1. rhombohedral InCdSbTe in R3m, rhombohedral, Cr atom occupying a Te lattice site (CrTe): ML-hybrid DFT (HSE06) (remark: further charges may be stable) trap level Et − Ev (0/1-) 0.37 eV
2. hexagonal GaP in P6_3mc, hexagonal, O atom occupying a P lattice site (OP): ML-DD-RSH-CAM (remark: further charges may be stable) trap level Et − Ev (0/1-) 1.47 eV
3. CaAl2Si2O8 in P-1, Li on Ca's site: ML-hybrid DFT (HSE06) (remark: further charges may be stable) trap level Et − Ev (0/1-) 0.79 eV
4. tetragonal YSbO4 in I4_1/amd, tetragonal, Sb interstitial (Sb_i): ML-DD-RSH-CAM (remark: further charges may be stable) trap level Et − Ev (0/1-) 5.53 eV